Estimated by a model fitted to DFT

zinc-blende SiGe [F-43m], Sr at a Ge site beside As on the Si site, an ordered alloy
functional: surrogate HSE06
remark: shallow levels aren't counted
energy of the +1/0 transition below the conduction band bottom: 0.74 eV